# ML estimates for possibly hypothetical materials (not calculations)

We ran ML-r2SCAN+rVV10 with HSE06 band edges on orthorhombic Bi2MoO6(100) with a cubic CsBr(110) overlayer and found that its valence offset (film less substrate) is 0.25 eV.